These calculated values have been blurred a little, so none is exact

Y at a Hf site beside Ga on the Hf site in HfZrO4 (Pc) (an ordered alloy) was studied in approximate HSE06 (remark: the host may rearrange around Ga_Hf–Y_Hf(0)), where its transition level above valence band (0/-1) equals 0.94 eV.
Within approximate HSE06, La on Zr's site next to La on Zr's site in monoclinic ZrO2 (P21/c) (remark: the host may rearrange around La_Zr–La_Zr(0)) is found to have a binding energy with pair and constituents neutral of 0.92 eV.
Interstitial W diffusion in ZrSiO4 (I41/amd) (zircon-type, charge +2, unpaired electrons: 2) was studied in approximate HSE06 (remark: If the spin changes on the way, to 0 unpaired electrons, the barrier in r2SCAN could be as low as 0.99 eV; If the spin changes on the way, to 0 unpaired electrons, the barrier in HSE06 could be as low as 1.05 eV), where its rate-limiting migration barrier (along [0 0 1]) equals 1.16 eV.
A complex of a N atom occupying an O site and the Al vacancy in rhombohedral LaAlO3 was studied in approximate HSE06, where its depth of the +1/-3 level below the CBM equals 2.62 eV.
The complex formed by a boron-on-carbon substitution and a vanadium-on-silicon substitution in 4H-SiC was studied in approximate DFT-HSE06, where its (-/2-) thermodynamic transition level above the valence band edge equals 2.63 eV.
Within approximate HSE06, Ti on Hf's site next to Y on Hf's site in ferroelectric orthorhombic HfO2 is found to have a depth of the -1/-2 level below the CBM of 2.39 eV.
Within approximate HSE06, Mg at a site normally held by Al paired with substitutional Y on the Al site at nearest-neighbour distance in alpha-Al2O3 (R-3c) is found to have an association energy for Mg_Al(0) + Y_Al(0) → Mg_Al–Y_Al(0) of 0.64 eV.
A complex of Mg on the Ga sublattice and substitutional Mn on the Ga site at nearest-neighbour separation in wurtzite GaN was studied in approximate HSE06, where its charge-conserving binding energy for Mg_Ga(-1) + Mn_Ga(0) → Mg_Ga–Mn_Ga(-1) equals 0.23 eV.
Substitutional boron on the beryllium sublattice next to a lithium atom occupying a beryllium site in wurtzite BeO was studied in approximate HSE06 (remark: B_Be–Li_Be(-6) can rearrange into a lower defect; some electrons of B_Be–Li_Be(-6) may be the host's own; B_Be–Li_Be(-6) may not be converged; B_Be(-4) can rearrange into a lower defect; B_Be(-4) may not be converged), where its binding energy (positive if they attract) (Fermi level at the conduction band's bottom) equals -1.89 eV.
The C_N-C_Si complex in β-Si3N4 was studied in approximate HSE06, where its binding energy for C_N(+1) + C_Si(+1) + h⁺ → C_N–C_Si(+3) equals 0.59 eV.
Within approximate HSE06, F substituting for O paired with an extra, interstitial O atom in hexagonal La2O3 (P-3m1) (remark: the host may rearrange around F_O–O_i(+1)) is found to have a pair binding energy at total charge +1 of 0.11 eV.
Within approximate HSE06, a nearest-neighbor pair of N at an As site and an As atom occupying a Ga site in zinc-blende GaAs (F-43m) is found to have a binding energy (positive if they attract) (Fermi level at the valence band's top) of -0.37 eV.
Si at a Zn site paired with an O vacancy in wurtzite ZnO (P63mc) was studied in approximate HSE06, where its binding energy (positive if they attract) (between neutral defects) equals -1.34 eV.
Within approximate HSE06, a nearest-neighbor pair of an Y_Ti substitution and magnesium at a titanium site in anatase TiO2 (remark: the host may rearrange around Mg_Ti–Y_Ti(0)) is found to have a 0/-1 thermodynamic level (from VBM) of 1.57 eV.
Within approximate HSE06, a complex of C in place of one O atom and a C atom occupying an O site in bixbyite In2O3 (remark: C_O–C_O(+8) is lower with its parts further apart; C_O–C_O(+8) may not be converged; C_O–C_O(+6) may not be converged; a level of C_O–C_O may be missing) is found to have a position of the +8/+6 level above the VBM of 0.32 eV.
The O interstitial with Zn at a site normally held by Si as its nearest neighbour in silicon was studied in approximate HSE06, where its complex binding energy with E_F at the conduction band's bottom equals 0.17 eV.
Within approximate HSE06, one B atom in place of a host Al atom and substitutional Hf on the Al site on neighbouring sites in wurtzite AlN is found to have a binding energy of the complex formed via B_Al(0) + Hf_Al(+1) → B_Al–Hf_Al(+1) of 0.11 eV.
Within approximate r2SCAN, Co on the Ir site paired with a Ir vacancy in fcc Ir is found to have a hopping barrier for long-range diffusion (in all three dimensions) of 1.86 eV.
Within approximate HSE06, a nearest-neighbor pair of a N_O substitution and substitutional Al on the Si sublattice in low quartz (SiO2) is found to have a binding energy (positive if they attract) (Al_Si(0) + N_O(+1) → Al_Si–N_O(+1)) of 1.77 eV.
The 0 state of interstitially diffusing W in SiGe (F-43m) (ordered zinc-blende) was studied in approximate r2SCAN (remark: At the highest saddle the closed shell isn't the lowest electronic state; If the spin changes on the way, to 2 unpaired electrons, the barrier in r2SCAN could be as low as 2.16 eV; If the spin changes on the way, to 2 unpaired electrons, the barrier in HSE06 could be as low as 2.18 eV; If the spin changes on the way, to 4 unpaired electrons, the barrier in r2SCAN in the smaller cell could be as low as 2.20 eV), where its migration barrier (in all three dimensions) equals 2.63 eV.
The S_O-V_O pair, q = +2 in GeO2 (α-quartz) was studied in approximate r2SCAN, where its migration energy (along [0 0 1]) equals 3.27 eV.
Within approximate HSE06, a complex of a missing zinc atom and a hydrogen interstitial in zinc-blende ZnS (remark: the host may rearrange around v_Zn–H_i(+1)) is found to have a +1/-1 thermodynamic level (from VBM) of -0.03 eV.
Si in place of one Ga atom next to a Si_Ga substitution in crystalline InGaZnO4, with Ga and Zn ordered in rows was studied in approximate HSE06, where its binding energy with pair and constituents neutral equals -0.03 eV.
Within approximate HSE06, Sb(i), q = +1 in ZnSe (zinc-blende) is found to have an activation energy for migration (in all three dimensions) of 0.6 eV.